Estimated by a model fitted to DFT

Calculations on tetragonal V₃S(101)/cubic VRh₃(111) with surrogate r2SCAN+rVV10 yield a work of separation per unit area of 4.11 J/m2.
Calculations on monoclinic HfTe₃(001)/cubic KMgH₃(110) with surrogate r2SCAN+rVV10 (remark: this method failed a lab check: work of separation) yield a work of separation per unit area of 0.33 J/m2.
Calculations on cubic SrTl(110)/hexagonal HfB₂(101̄1) with surrogate r2SCAN+rVV10 yield a work of separation per unit area of 1.99 J/m2.
Calculations on the La(001)/rock salt-type NaF(001) interface with surrogate r2SCAN+rVV10 (remark: this method failed a lab check: a work of adhesion's change between two substrates) yield an interface separation energy of 0.36 J/m2.